Estimated by a model fitted to DFT

{"compound": "ThRh3(100) (Pm-3m) covered by ScPt3(111) (Pm-3m)", "method": "surrogate r2SCAN+rVV10", "work of separation [J/m²]": 3.98}
{"compound": "Cu(001) coating on NaF(001) (rock salt type)", "method": "surrogate r2SCAN+rVV10", "remark": "this method failed a lab check: a work of adhesion's change between two substrates", "work of separation [J/m²]": 0.41}
{"compound": "Pd(111) (Fm-3m) covered by NbTe4(110) (P4/mcc)", "method": "surrogate r2SCAN+rVV10", "work of separation [J/m²]": 1.7}
{"compound": "ErAs(100) (Fm-3m) covered by YGe3(001) (Cmcm)", "method": "surrogate r2SCAN+rVV10", "work of separation [J/m²]": 1.13}
{"compound": "P21/m MoTe2(001) on Pm-3m TiRu(100)", "method": "surrogate r2SCAN+rVV10", "work of separation [J/m²]": 2.17}
{"compound": "ZnO(10-10) (P6_3mc) covered by NbGa3(112) (I4/mmm)", "method": "surrogate r2SCAN+rVV10", "remark": "this method failed a lab check: work of separation", "work of separation [J/m²]": 1.57}
{"compound": "TbMg(110) (Pm-3m) covered by Pd4S(100) (P-42_1c)", "method": "surrogate r2SCAN+rVV10", "work of separation [J/m²]": 3.76}
{"compound": "YCuS2(001) (Pnma) covered by Ag2ZnSiS4(010) (Pc)", "method": "surrogate r2SCAN+rVV10", "work of separation [J/m²]": 0.5}
{"compound": "NbP(001) (I4_1md) covered by Rh(100) (Fm-3m)", "method": "surrogate r2SCAN+rVV10", "work of separation [J/m²]": 5.29}
{"compound": "Fm-3m Th(111) on I41/amd Mg2NF(001)", "method": "surrogate r2SCAN+rVV10", "remark": "this method failed a lab check: work of separation", "work of separation [J/m²]": 1.35}
{"compound": "P6/mmm NdGa2(0001) on Cmcm ZrSi2(010)", "method": "surrogate r2SCAN+rVV10", "work of separation [J/m²]": 3.25}
{"compound": "I4/mcm CuAl2(110) on P63/mmc Zr2N2S(0001)", "method": "surrogate r2SCAN+rVV10", "remark": "this method failed a lab check: work of separation", "work of separation [J/m²]": 1.41}
{"compound": "Zn(0001) coating on ZrC(001) (rock salt type)", "method": "surrogate r2SCAN+rVV10", "remark": "this method has passed no lab check, and failed one on pairs that react", "work of separation [J/m²]": 1.79}
{"compound": "Fm-3m Ca(110) on Fm-3m Co2MnSi(110)", "method": "surrogate r2SCAN+rVV10", "work of separation [J/m²]": 2.29}
{"compound": "Fm-3m NdSe(100) on P6/mmm MgB2(10-10)", "method": "surrogate r2SCAN+rVV10", "work of separation [J/m²]": 2.05}
{"compound": "Zr(10-11) (P6_3/mmc) covered by Cu(100) (Fm-3m)", "method": "surrogate r2SCAN+rVV10", "work of separation [J/m²]": 3.65}